ML-HSE06 gives BaRaSn4O6 (P-1) an estimated electronic band gap of 2.27 eV. ML-HSE06 with spin-orbit coupling gives PdCr3I4 (Pmn21, #31) an estimated electronic band gap of 1.37 eV. ML-HSE06 predicts that sodium bromide (F-43m, #216) has an estimated electronic band gap of 5.34 eV. ML-HSE06 predicts that SnV3O8 (Cm, #8) has an estimated electronic band gap of 1.81 eV. ML-HSE06 gives Mn5V9Cr6Cu10S40 (P1) an estimated electronic band gap of 0.25 eV. ML-HSE06 gives Ca3Mg2MnGe3Cl18 (P42nm) an estimated electronic band gap of 4.31 eV. ML-HSE06 predicts that Sr6Er2Ga4O15 (F23, #196) (remark: 4f levels left out) has an estimated electronic band gap of 4.88 eV. ML-HSE06 gives Pd2Hg3 (I4/mmm, #139) an estimated electronic band gap of 0.00 eV. ML-HSE06 predicts that Sr2SiS4 (Fddd) has an estimated electronic band gap of 3.98 eV. ML-DD-r²SCANH with spin-orbit coupling gives Na2HgBr4 (Cmmm, #65) an estimated electronic band gap of 4.42 eV. ML-HSE06 gives Lu3H2As2O8 (C2/c, #15) an estimated electronic band gap of 4.60 eV. ML-HSE06 predicts that KAg4F7 (P1) has an estimated electronic band gap of 1.47 eV. ML-HSE06 predicts that KAlSeS (P-6, #174) has an estimated electronic band gap of 3.76 eV. ML-PBE0 gives Sr2PdTeO6 (C2/m, #12) an estimated electronic band gap of 4.06 eV. ML-HSE06 gives Y4SeS5 (R-3c) an estimated electronic band gap of 2.40 eV. ML-HSE06 predicts that Cs3KCa2I8 (Cmc21, #36) has an estimated electronic band gap of 4.86 eV.